Surrogate-model predictions

A Ta-for-Hf substitution adjacent to a Te-for-O substitution in monoclinic hafnium oxide in P21/c, #14 was studied in surrogate HSE06 (remark: shallow levels aren't counted), where its (0/+) defect level above the top of the valence band equals 4.38 eV.
N on O's site next to Ta on Al's site in α-Al2O3 in R-3c was studied in estimated HSE06 (remark: shallow levels aren't counted), where its (2+/3+) defect level above the top of the valence band equals 0.55 eV.
N in an interstitial position adjacent to an O self-interstitial in monoclinic zirconia in P21/c, #14 was studied in ML-HSE06 (remark: shallow levels aren't counted), where its (2+/3+) defect level above the top of the valence band equals 1.19 eV.